{"formula": "ReO3 (110) with a Cu (001) overlayer", "xc": "ML-r2SCAN+rVV10", "remark": "this method failed a lab check", "reversible work per unit area to separate the interface into two free surfaces [J/m2]": 1.10}
{"formula": "(101) Ga2Mg6Se9 surface", "sg": "P-4n2", "xc": "ML-DFT (r2SCAN)", "surface energy per unit area [J/m2]": 0.53}
{"formula": "TlNa2S6Cl3", "sg": "Cmmm", "xc": "ML-r2SCAN+rVV10", "ΔHf [eV/atom]": -0.79}
{"formula": "AlH3", "sg": "C2/m", "xc": "ML-DFT (PBEsol)", "K0 [GPa]": 28.3}
{"formula": "(001) TlS2 surface", "sg": "P21/c", "xc": "ML-r2SCAN+rVV10", "E_vac − E_VBM [eV]": 4.63}
{"formula": "Mn2Bi3AsSeS7", "sg": "Cm", "xc": "ML-r2SCAN+rVV10", "shear elastic modulus [GPa]": 20.3}
{"formula": "(001) WTaHfSb surface", "sg": "Cmcm", "xc": "ML-DFT (PBEsol)", "WF [eV]": 3.98}
{"formula": "YKP2O7", "sg": "P21/m", "xc": "ML-hybrid DFT (HSE06)", "predicted band gap [eV]": 7.15}
{"formula": "amorphous Ta2Se5/4H-SiC", "xc": "ML-r2SCAN with hybrid band edges", "remark": "a learned potential made the glass; this method failed a lab check", "ΔEc (insulator relative to the semiconductor) [eV]": 0.43}
{"formula": "glassy Sb0.26B0.41Se0.33", "xc": "ML-r2SCAN with HSE06's shift", "remark": "a learned potential made the glass; this method failed a lab check", "predicted E_Tauc [eV]": 1.22}
{"formula": "glassy Sn0.24As0.17Te0.49Se0.1", "xc": "ML-r2SCAN+rVV10", "remark": "a learned potential made the glass", "mass density ρm [g cm⁻³]": 5.66}
{"formula": "A15 W (111) grown on Bi2O2Se (103)", "xc": "ML-r2SCAN+rVV10", "remark": "this method failed a lab check", "work per unit area to separate the interface into two free surfaces [J/m2]": 3.05}
{"formula": "RuO2 (110)/ML MoSi2N4 contact", "xc": "ML-r2SCAN+rVV10 with HSE06 band edges", "remark": "this method failed a lab check", "electron barrier height [eV]": 1.49}
{"formula": "InB2As3", "sg": "C2/m", "xc": "ML-DFT (r2SCAN)", "K0 [GPa]": 69}
{"formula": "KNbO3/SrZrO3 on Ba0.5Pb0.5HfO3(001)", "xc": "an ML model of a dielectric-dependent hybrid+SOC", "remark": "this method failed a lab check", "ΔEv (first layer relative to the second layer) [eV]": 0.79}
{"formula": "melt-quenched amorphous W0.44Ni0.36B0.2", "xc": "ML-DFT (r2SCAN)", "remark": "a learned potential made the glass", "formation energy [eV/atom]": 0.08}
{"formula": "Ra2SiSb4", "sg": "I-42d", "xc": "ML-r2SCAN and r2SCAN+rVV10", "electronic part of the relative permittivity (εel)": 13.1}
{"formula": "Ba2Fe2Si5O15H", "sg": "P-1", "xc": "ML-r2SCAN+U", "K0 [GPa]": 81}
{"formula": "(100) As2PdSe4O12 surface", "sg": "P21/c", "case": "from the bulk band edges", "xc": "ML-DFT (r2SCAN)", "E_vac − E_VBM [eV]": 6.86}
{"formula": "Cr7Nb7Y7BaO52", "sg": "P-1", "xc": "ML-r2SCAN+rVV10", "average electron effective mass [m0]": 24.8}
{"formula": "amorphous HfO2 with an Al3W metal gate", "xc": "ML-DFT (r2SCAN)", "remark": "a learned potential made the glass", "rigid work of separation [J/m2]": 1.91}
{"formula": "amorphous C53Hf26H16N5 at 2.309 g/cm³", "xc": "ML-DFT (r2SCAN)", "remark": "a learned potential made the glass", "static dielectric constant": 15.5}
{"formula": "(011) Sn2CdO4 surface", "sg": "Imma", "xc": "ML-DFT (r2SCAN)", "E_vac − E_VBM [eV]": 4.52}
{"formula": "(10-1) Nb7GaNa26O32 surface", "sg": "P1", "xc": "ML-DFT (r2SCAN)", "surface energy per unit area [J/m2]": 0.64}
{"formula": "amorphous Sn41Zn40Ni19 oxide", "xc": "ML-r2SCAN+rVV10", "remark": "a learned potential made the glass", "formation energy [eV/atom]": -1.67}
{"formula": "Zn2Co2ErC", "sg": "P4/mmm", "xc": "ML-DFT (r2SCAN)", "mean linear CTE at 300 K [×10⁻⁶ K⁻¹]": 10.3}
{"formula": "Fe2CaSrSb2F2", "sg": "P4mm", "xc": "ML-DFT (r2SCAN)", "remark": "without LO-TO splitting", "highest phonon wavenumber at q = 0 (without LO–TO splitting) [cm^-1]": 288}
{"formula": "Pt2LaP2", "sg": "I4/mmm", "xc": "ML-DFT (r2SCAN)", "ΔHf [eV/atom]": -1.08}
{"formula": "melt-quenched amorphous Ti0.63Ga0.25Mo0.05Si0.07", "xc": "ML-DFT (r2SCAN)", "remark": "a learned potential made the glass; the modulus is about 15% above a fully relaxed glass's", "Young's modulus of elasticity [GPa]": 124}
{"formula": "HfOTe", "sg": "P213", "case": "vacancy on the Te sublattice, Δμ at the growth limit of lowest defect ΔHf", "xc": "ML-r2SCAN with HSE06 band edges", "remark": "further charges may be stable", "formation energy (EF = Eg/2) [eV]": 1.92}
{"formula": "WB2 contact to Si (111), with interfacial Y", "xc": "ML-r2SCAN with HSE06 band edges", "remark": "this method failed a lab check", "electron barrier height [eV]": 0.37}
{"formula": "Y4Mg6In4Sb2Pd", "sg": "Pc", "xc": "ML-DFT (r2SCAN)", "shear elastic modulus [GPa]": 35.6}